1. monoclinic BaO₁₂S₄Sc₂ (space group P2₁/c): ML-r²SCAN amorphous limit of the lattice thermal conductivity 0.98 W/m·K
2. rhombohedral BrPSrZn (space group R-3m): ML-r2SCAN+rVV10 theoretical density 4.24 g/cm³
3. monoclinic Ag₃Ga₂Mg₄ (space group C2/m): ML-r²SCAN elastic stiffness C13 41 GPa
4. orthorhombic AlHfMo (space group Imma): ML-r²SCAN TD 378 K
5. monoclinic C₂₀H₁₄O₂S₂ (space group C2/c): ML-r2SCAN+rVV10 estimated minimum direct band gap 2.54 eV
6. tetragonal AlRh₂Sc₃ (space group P4/mmm): ML-r²SCAN λ × ρ0 16.9 ×10⁻¹⁶ Ω m²
7. tetragonal Ga₂Ta (space group I4₁/amd): ML-r²SCAN cohesion energy 4.66 eV atom⁻¹
8. hexagonal AuYZn₄ (space group P6/mmm): ML-r²SCAN absorptance averaged over the solar spectrum in the opaque limit 31.4 %